Approximate values: calculated results with some random noise added.

Within the approximate r2SCAN approximation, the energy relative to the main interface site (as an interstitial, in the interior of Al0.25Ga0.75N) for Cl_i at the Al0.25Ga0.75N/GaN(0001) heterointerface (2.85×10¹⁴ per cm²) (remark: a nearly equal site gives another shift) takes the value 0.05 eV.
The approximate r2SCAN energy relative to the main interface site (as an interstitial, in the interface) for the Ge/Si(111) heterojunction with O incorporated interstitially at the interface (1.95×10¹⁴ per cm²) is 0.04 eV.
What does approximate r2SCAN give for the energy relative to the main interface site (in place of Ga, in the third atomic layer of GaAs) of Si in place of Al or Ga at the interface of Al0.25Ga0.75As on GaAs(001) (1.56×10¹⁴ per cm²)? about 0.1 eV.
The approximate r2SCAN data give the energy relative to the main interface site (as an interstitial, in the interface) for F_i at the AlAs/GaAs(001) heterointerface (1.56×10¹⁴ per cm²) as 0.0 eV.
Modelling cadmium incorporated on aluminum, gallium or indium sites at the interface between In0.5Al0.5As and the In0.5Ga0.5As(001) substrate (1.44×10¹⁴ per cm²) with approximate r2SCAN, one finds that the energy relative to the main interface site (in place of Ga, in the eighth atomic layer of In0.5Ga0.5As) is about -0.1 eV.
Estimated energy relative to the main interface site (in place of Ge, in the second atomic layer of Si0.5Ge0.5) for Sb in place of Ge or Si at the interface of Si0.5Ge0.5 on Si(001) (1.69×10¹⁴ per cm²) (remark: the alloy is an ordered stand-in) (approximate r2SCAN): 0.08 eV.
This section concerns interstitial copper at the interface of germanium grown on (001)-oriented Si0.25Ge0.75 (1.59×10¹⁴ per cm²) (remark: another sort of site lies lower; the alloy is an ordered stand-in), whose energy relative to the main interface site (as an interstitial, in the interface) in approximate HSE06 is 0.00 eV.
Here the energy relative to the main interface site (in place of Ga, in the interior of In0.5Ga0.5P) for cadmium incorporated on aluminum, gallium or indium sites at the interface between In0.5Al0.5P and the In0.5Ga0.5P(001) substrate (1.55×10¹⁴ per cm²) is given by approximate HSE06 as -0.04 eV.
The approximate HSE06 functional places the energy relative to the main interface site (in place of Si, in the interior of Si) for In substituting for Ge or Si at the Si0.5Ge0.5/Si(001) heterointerface (1.69×10¹⁴ per cm²) (remark: the alloy is an ordered stand-in) at 0.34 eV.
Going by approximate r2SCAN, the energy relative to the main interface site (in place of Si, in the interior of Si) for Zn substituting for Ge or Si at the Si0.75Ge0.25/Si(110) heterointerface (1.19×10¹⁴ per cm²) (remark: the alloy is an ordered stand-in) should be 0.2 eV.
With the approximate r2SCAN functional, the energy relative to the main interface site (in place of Al, in the second atomic layer of AlN) for Sc replacing Al or Ga at the interface of AlN grown on GaN(0001) (2.85×10¹⁴ per cm²) works out to about 0.0 eV.
The approximate r2SCAN data give the energy relative to the main interface site (in place of Si, in the interior of Si) for Be in place of Ge or Si at the interface of Ge on Si(001) (1.69×10¹⁴ per cm²) as 1.07 eV.
Checked the approximate r2SCAN energy relative to the main interface site (in place of Ge, in the interior of Si0.75Ge0.25) for As in place of Ge or Si at the interface of Si0.75Ge0.25 on Si(001) (1.69×10¹⁴ per cm²) (remark: the alloy is an ordered stand-in) and got 0.01 eV.
For Te incorporated on Ge or Si sites at the boundary between the Ge layer and the underlying Si(110) (1.59×10¹⁴ per cm²), approximate r2SCAN gives the energy relative to the main interface site (in place of Si, in the fifth atomic layer of Si) as about 0.1 eV.
Approximate HSE06 predicts the energy relative to the main interface site (in place of As, in the interior of GaAs) for Sb substituting for As at the AlAs/GaAs(001) heterointerface (1.56×10¹⁴ per cm²) to be about 0.0 eV.
